1. AlMo₂ScC₂ (P6₃/mmc, No. 194): ML-r2SCAN meta-GGA R at λ = 633 nm 47 %
2. Lu3PdGe3 (C2/m): ML-r2SCAN meta-GGA R at λ = 633 nm 43 %
3. InBi₃Ag₄Se₈ (R-3m, No. 166): ML-r2SCAN meta-GGA R at λ = 633 nm 50 %
4. Sr2Pd9In16 (Immm): ML-r2SCAN meta-GGA R at λ = 633 nm 66 %